Estimated by a model fitted to DFT

cubic NdMg2(111)/hexagonal Ti2AlN(0001) interface; ML-r2SCAN+rVV10; work of separation 2.9 J/m²
R-3c FeBO3(0001) on R-3c InBO3(10-14); ML-r2SCAN+rVV10; work of separation 0.7 J/m²
P-3m1 CaMg2Sb2(10-11) on P42/mnm NiF2(101); ML-r2SCAN+rVV10; work of separation 0.8 J/m²
Fm-3m Ni(100) on P21/m Pt6Si5(001); ML-r2SCAN+rVV10; work of separation 4.6 J/m²